Output of a DFT surrogate for materials that may not exist:

a-Si₀.₅₆Hf₀.₃₄Zr₀.₁O₂ was studied in ML-r2SCAN with HSE06's shift (remark: a learned potential made the glass; this method failed a lab check), where its refractive index n at λ = 633 nm equals 1.73.
Y₄Sb₂AsTe (P2/m, #10) was studied in ML-r2SCAN+rVV10, where its average acoustic velocity equals 3.1 km s⁻¹.
the Mo-Ni-Ru compound MoNi₂Ru (P4/mmm, #123) was studied in ML-r²SCAN, where its ρλ along the most favorable axis equals 8 ×10⁻¹⁶ Ω m².
Within ML-r²SCAN, the La-Co-In compound La₄CoIn₃ (P4/mmm, #123) is found to have an ωp,min of 2.2 eV.